Machine-learning estimates

At the ML-r2SCAN+rVV10 level, CsRb3Ag2As2 (space group Pm) shows a distance to the next valence band of 0.315 eV.
According to ML-r2SCAN+rVV10, monoclinic PdH2S4O14 (space group P21/c, #14) has a distance to the next valence band of 0.004 eV.
According to ML-DFT (r2SCAN), orthorhombic RaPuO3 (space group Imma, #74) has a distance to the next valence band of 0.103 eV.
At the ML-DFT (r2SCAN) level, tetragonal Na2Nd2Ti7O18 (space group P-4m2, #115) shows a distance to the next valence band of 0.001 eV.